Neural-network predictions for materials that may not exist (not first-principles results).

ML-r2SCAN+rVV10 predicts that cubic GeInKTe$_{4}$ in P$\bar{4}$3m (at 300 K) has a tunnelling percent of conductivity of 14.0. ML-r2SCAN meta-GGA predicts that rhombohedral Ir$_{7}$Pt$_{6}$ in R$\bar{3}$m has a spin polarisation of current of 2 %. ML-r2SCAN meta-GGA predicts that monoclinic ordered Sr$_{0.8}$Ca$_{0.2}$ in C2/m has an elastic constant (C12) of 8 GPa. ML-r2SCAN meta-GGA predicts that tetragonal CaCuInSc in P4mm has an interband ε2 (1.25 eV) of 15.6. ML-r2SCAN+rVV10 gives P63/mmc Ti(10-11) on Ia-3 Dy2O3(110) a shortest distance across of 1.91 Å. ML-r2SCAN meta-GGA gives trigonal Au$_{2}$Ca$_{4}$Cu$_{3}$ in P$\bar{3}$m1 a formation energy with spin-orbit coupling of -0.36 eV/atom. ML-r2SCAN meta-GGA gives tetragonal As$_{12}$LaPt$_{4}$ in I4/mmm a permittivity at 633 nm (ε2) of 19.6. ML-r2SCAN+rVV10 predicts that monoclinic Se$_{4}$SrY$_{2}$ in Pm (at 300 K) has a lattice thermal conductivity (c) of 1.57 W/(m K). ML-r2SCAN meta-GGA predicts that hexagonal C$_{2}$InMo$_{3}$ in P6$_{3}$/mmc has a resistivity times mean free path of 11.6 ×10⁻¹⁶ Ω m². ML-r2SCAN+U predicts that SrMgCu(PO$_4$)$_2$ in P$\bar{1}$ has a longitudinal sound speed of 6.19 km/s. ML-r2SCAN meta-GGA predicts that monoclinic Ba$_{3}$CuO$_{6}$Pt in P2$_{1}$ (at 300 K) has a lattice thermal diffusivity of 1.42 mm²/s. ML-r2SCAN meta-GGA predicts that BaRhSn5 in P4/mmm has a cohesive energy with spin-orbit coupling of 3.56 eV/atom. ML-r2SCAN with HSE06 band edges predicts that the strontium vacancy (V$_{Sr}$) in monoclinic La$_{6}$Nb$_{4}$O$_{24}$Sr in C2/c (in the growth that favours it most) (remark: further charges may be stable) has a formation energy with Fermi level at valence band top (charge +1) of 2.46 eV. ML-r2SCAN meta-GGA predicts that monoclinic Ge$_{3}$In$_{6}$Se$_{16}$V$_{5}$ in C2/m has a width of hyperbolic range of 0.000 eV. ML-DD-RSH-CAM predicts that Cl on S's site in Ag2In2SeS3 in C2 (remark: further charges may be stable) has a transition level below conduction band (0/-1) of 0.01 eV. ML-r2SCAN meta-GGA gives glassy iron-zirconium-nickel-phosphorus (88 at.% Fe, 6 at.% Zr, 3 at.% Ni and 3 at.% P) (remark: a learned potential made the glass) a mean coordination of 12.6.